Machine-learning estimates, not calculations

formula	theory	work of separation [J/m²]
Fm-3m PbSe(100) on I-4m2 KGa3(112)	surrogate r²SCAN+rVV10	0.74
cubic TiN(100) covered by tetragonal Ni<sub>2</sub>B(101)	surrogate r²SCAN+rVV10	2.33